Crystal; Symmetry; System; Functional; Remark; Result
Sc3Si5 contact to cadmium sulfide (10-10); -; -; ML-r2SCAN; -; interfacial energy γ -0.69 J m-2
C7H7Br2P; P21/c, No. 14; -; ML-r²SCAN+rVV10; -; electron effective mass 4.1 m_e
MgTi4InC2; P-6m2; -; ML-r2SCAN; -; plasma frequency ω_p 3.36 eV
Pd2CuAs; Fm-3m, No. 225; (110) face; ML-r2SCAN; -; surface energy 0.87 J m-2
Ba2Nd3Ge4; Pnma, No. 62; (101) face; ML-r2SCAN; -; surface energy 0.76 J m-2
amorphous SiO2/HfO2 with an oxide layer of 50% P and 50% W; -; -; ML-r2SCAN; "a learned potential made the glass; this method failed a lab check; the HfO2 is largely crystalline"; Vth change -0.353 V
NbVF6; Fm-3m, No. 225; -; ML-HSE06; -; high-frequency dielectric constant 2.54
Ga2SiAs2Se; Cc, No. 9; (010) face; ML-r²SCAN+rVV10; -; surface energy 0.84 J m-2
Ir(001) on C-ended W2C(110) (ζ-Fe2N structure); -; -; ML-r²SCAN+rVV10; this method failed a lab check; work of separation W_sep 4.46 J m-2
aluminum silicon tantalum titanium oxide glass (Si/(Al+Si+Ta+Ti) = 0.21, Ta/(Al+Si+Ta+Ti) = 0.19, Ti/(Al+Si+Ta+Ti) = 0.04); -; -; an ML model of a learned potential; -; volumetric mass density 3.81 g cm⁻³
SiAlTiON glass (18.2 at.% Si, 16.3 at.% Al, 2.6 at.% Ti, 56.6 at.% O and 6.3 at.% N); -; -; ML-HSE06; a learned potential made the glass; predicted bandgap with tail states 3.82 eV
La0.5Bi0.5Al0.25Sc0.75O3/NaSbO3 on BaGeO3(001); -; -; an ML model of a dielectric-dependent hybrid + spin-orbit coupling; this method failed a lab check; barrier height for electrons going from La0.5Bi0.5Al0.25Sc0.75O3 to NaSbO3 -1.91 eV